Rough figures, taken from calculations and perturbed at random.

Using approximate r2SCAN+rVV10 with HSE06 band edges, we find that the conduction-band edge of the top layer above that of the bottom layer for a BiBrTe/ZrNBr heterobilayer is about -0.41 eV.
The approximate HSE06 + spin-orbit coupling number for the valence-band edge of the first layer above that of the second layer of the Si0.375Ge0.625/Si0.5Ge0.5 heterojunction on a (001) Si substrate is 0.15 eV.
The approximate PBE0 functional places the E(2+/+) - E_VBM for the complex formed by substitutional Zn on the Al site and substitutional Zn on the Al site (Zn_Al–Zn_Al) in corundum (alumina) at about 0.9 eV.
Result for interstitial F (F_i) diffusion in bcc tungsten, approximate DFT-r2SCAN level, energy barrier for three-dimensional migration: about 0.60 eV.
The approximate DFT-r2SCAN minimum computed energy of the pair at 2.52 Å relative to the pair at its shortest separation (total charge -2) for the complex formed by substitutional Al and substitutional B (Al_C–B_C) in cubic diamond (carbon) is -2.4 eV.
Within the approximate DFT-r2SCAN approximation, the segregation energy relative to bulk germanium for substitutional Tl on Ge or Si sites at the Ge/Si(110) interface (sheet concentration of 0.8×10¹⁴ atoms/cm²) takes the value 0.05 eV.
The entry for the Si0.5Ge0.5-on-Si(001) heterojunction (remark: the alloy is an ordered stand-in) records the approximate DFT-r2SCAN valence-band edge of Si0.5Ge0.5 above that of Si as about 0.32 eV.
The metastable E(0/-) - E_VBM that approximate DFT-r2SCAN assigns to the complex formed by substitutional Ga on the Si site and H at an interstitial site (Ga_Si–H_i) in alpha-quartz silica is about 6.50 eV.
Density functional theory with approximate DFT-HSE06 puts the metastable E_CBM - E(2+/+) for the complex formed by the O vacancy and H at an interstitial site (V_O–H_i) in C-type yttrium oxide (remark: the atom fills the vacancy) at about 4.56 eV.
In the approximate r2SCAN (Ansatz, on a learned potential's structure, mesh ang: 32) description of the W Σ13(510) GB + P_i (site 1), the segregation energy per point defect is about -3.47 eV.
For a (10-14) GB in Ru with C inserted in interstice 1, the segregation energy per point defect expected from approximate DFT-r2SCAN is about -2.0 eV.
The entry for Si on Hf's site next to Ta on Hf's site in HfO2 (Pca21) records the approximate DFT-HSE06 metastable E_CBM - E(0/-) as about 1.64 eV.
In the case of Ca on Ga's site next to Cl on O's site in beta-Ga2O3 (C2/m), the E(2+/+) - E_VBM from approximate PBE0 is 1.03 eV.
Approximate DFT-r2SCAN puts the segregation energy per point defect for a Σ9(221) grain boundary in Cu with C in hole 1 and C in hole 3 and O for its roomy atom at -0.4 eV.
The approximate DFT-HSE06 prediction for the pair binding energy (> 0 is attractive) for Fermi energy at the valence band edge of the complex formed by substitutional C on the Si site and the Ge vacancy (C_Si–V_Ge) in zinc-blende SiGe (F-43m, cubic, long-range-ordered alloy) (remark: C_Si–v_Ge(0) can rearrange into a lower defect; C_Si(0) can rearrange into a lower defect; v_Ge(0) can rearrange into a lower defect) is about 0.30 eV.
For the upper-bound migration barrier for 3D percolation of diffusion of the S_O-V_O complex in rutile titanium dioxide (q=+2), approximate DFT-r2SCAN yields 1.80 eV.
The approximate r2SCAN with HSE06 band edges value of the φBp for the HfRu/Si(110) metal-semiconductor junction (remark: this method failed its lab check) is 0.6 eV.
For reference, the approximate DFT-r2SCAN Gibbs free energy of grain boundary segregation for a solid solution of aluminum in nickel at a temperature of 650 K is 0.03 eV.
